Compound & Space group & System & Method & Formation enthalpy [eV] \\
\hline
UCu$_{2}$Ba$_{2}$S$_{5}$ & C2/m & neutral barium vacancy (V$_{Ba}$), barium-rich environment & ML-r2SCAN meta-GGA & 5.4 \\
Pt$_{4}$Sr$_{3}$Sb$_{4}$ & Immm & neutral strontium vacancy (V$_{Sr}$), strontium-rich environment & ML-r2SCAN meta-GGA & 3.5 \\
NbScO$_{4}$ & C2/c & neutral oxygen vacancy (V$_{O}$), oxygen-rich environment & ML-r2SCAN meta-GGA & 5.9 \\
ZnNi$_{6}$V & P4/mmm & neutral nickel vacancy (Vac$_{Ni}$), nickel-rich environment & ML-r2SCAN meta-GGA & 1.7 \\
AlNiBa$_{2}$N$_{3}$ & Pca2$_{1}$ & neutral nitrogen vacancy (V$_{N}$), nitrogen-rich environment & ML-r2SCAN meta-GGA & 2.0 \\
MnTaSi$_{2}$ & Cmmm & neutral manganese vacancy (V$_{Mn}$), manganese-rich environment & ML-r2SCAN meta-GGA & 1.8 \\
Sr3Zr2O7 & I4/mmm & neutral O vacancy, O-rich & ML-r2SCAN meta-GGA & 6.5 \\
Ga(TaO2)(TaO3)4 & C2 & neutral O vacancy, O-rich & ML-r2SCAN+rVV10 & 4.6 \\
BaSr3Ni2 & C2/m & neutral Ni vacancy, Ni-rich & ML-r2SCAN meta-GGA & 0.2 \\
Sr2Ta2O7 & C2/m & neutral O vacancy, O-rich & ML-r2SCAN meta-GGA & 6.2 \\
Pt$_{3}$Pd$_{3}$Y$_{2}$La & P6$_{3}$/mmc & neutral palladium vacancy (V$_{Pd}$), palladium-rich environment & ML-r2SCAN meta-GGA & 1.2 \\
Mo3CrP4 & P-6m2 & neutral P vacancy, P-rich & ML-r2SCAN meta-GGA & 2.9 \\
LaPd2Al4 & Pnma & neutral La vacancy, La-rich & ML-r2SCAN meta-GGA & 3.6 \\
Mo$_{2}$P & Fm-3m & neutral phosphorus vacancy (V$_{P}$), phosphorus-rich environment & ML-r2SCAN meta-GGA & 3.0 \\
Cd2ZnS3 & Imm2 & neutral Cd vacancy, Cd-rich & ML-r2SCAN+rVV10 & 4.3 \\
Al$_{2}$CuPbS$_{4}$ & I-4 & neutral copper vacancy (V$_{Cu}$), copper-rich environment & ML-r2SCAN meta-GGA & 0.1 \\
Zn$_{2}$IrSb & P2$_{1}$/c & neutral iridium vacancy (V$_{Ir}$), iridium-rich environment & ML-r2SCAN meta-GGA & 1.4 \\
ZnCr$_{4}$C$_{2}$As & P-6m2 & neutral carbon vacancy (V$_{C}$), carbon-rich environment & ML-r2SCAN meta-GGA & 1.2 \\
Ta$_{4}$SrO$_{11}$ & P6$_{3}$22 & neutral strontium vacancy (V$_{Sr}$), strontium-rich environment & ML-r2SCAN meta-GGA & 11.4 \\
Zn$_{2}$SrF$_{6}$ & C2/m & neutral fluorine vacancy (V$_{F}$), fluorine-rich environment & ML-r2SCAN meta-GGA & 5.6 \\
SnZr3O8 & P1 & neutral O vacancy, O-rich & ML-r2SCAN meta-GGA & 4.2 \\
SnHfS$_{4}$ & C2/c & neutral hafnium vacancy (V$_{Hf}$), hafnium-rich environment & ML-r2SCAN+rVV10 & 7.4 \\
ZnMg$_{2}$Be$_{2}$Se$_{5}$ & I-4m2 & neutral magnesium vacancy (V$_{Mg}$), magnesium-rich environment & ML-r2SCAN+rVV10 & 5.0 \\
AlInO$_{3}$ & R3c & neutral oxygen vacancy (V$_{O}$), oxygen-rich environment & ML-r2SCAN meta-GGA & 5.1 \\